Machine-learning estimates for materials that may not exist:

Formula  Symmetry  Method  Result
CdCN₃H₆Cl₃  No. 15  ML-r2SCAN + spin-orbit coupling  energy separation of the spin-split valence bands 0.0 meV
zinc iron oxide Zn₂Fe₂O₅  No. 194  ML-r²SCAN  frequency ω of the strongest infrared-active mode 339 1/cm